Predictions of a model fitted to DFT for known or invented materials:

[ML-r²SCAN+rVV10 with HSE06 band edges] orthorhombic Pd3S (111) contact on cubic Na2Se (111) (remark: this method failed a lab check): n-type Schottky barrier = 1.08 eV
[ML-r²SCAN+rVV10 with HSE06 band edges] tetragonal MoSi2 (101) contact on rhombohedral InF3 (0001) (remark: this method failed a lab check): n-type Schottky barrier = 0.69 eV
[ML-r²SCAN+rVV10 with HSE06 band edges] fcc Au (100) contact on orthorhombic BaTiO3 (010) (remark: this method failed a lab check): n-type Schottky barrier = 0.63 eV
[ML-r²SCAN+rVV10 with HSE06 band edges] cubic MgAu (110) contact on cubic BaZrO3 (100) (remark: this method failed a lab check): n-type Schottky barrier = 0.72 eV
[ML-r²SCAN+rVV10 with HSE06 band edges] Cmcm NbB(001) on P21 HfPbO4(001) [ferroelectric hafnia (100)] (remark: this method failed a lab check): n-type Schottky barrier = 0.01 eV
[ML-r²SCAN+rVV10 with HSE06 band edges] tetragonal Sn (110) contact on trirutile MgSb2O6 (101) (remark: this method failed a lab check): n-type Schottky barrier = 0.12 eV
[ML-r²SCAN+rVV10 with HSE06 band edges] cubic ZrRh3 (100) contact on cubic C (111) (remark: this method failed a lab check): n-type Schottky barrier = 4.33 eV
[ML-r²SCAN+rVV10 with HSE06 band edges] orthorhombic PtSi (100) contact on hexagonal BN (0001) (remark: this method failed a lab check): n-type Schottky barrier = 3.21 eV
[ML-r²SCAN+rVV10 with HSE06 band edges] orthorhombic ZrPtGe (001) contact on half-Heusler LiZnN (110) (remark: this method failed a lab check): n-type Schottky barrier = 0.40 eV
[ML-r²SCAN+rVV10 with HSE06 band edges] α-Ti3SiC2 (0001) contact on monoclinic Ag2SiS3 (001) (remark: this method failed a lab check): n-type Schottky barrier = 0.64 eV
[ML-r²SCAN+rVV10 with HSE06 band edges] rock-salt InTe (100) contact on cubic GaN (110) (remark: this method failed a lab check): n-type Schottky barrier = 0.96 eV
[ML-r²SCAN+rVV10 with HSE06 band edges] Pnma Co2Si(101) on R-3m LaSb5O12(10-11) (remark: this method failed a lab check): n-type Schottky barrier = 1.54 eV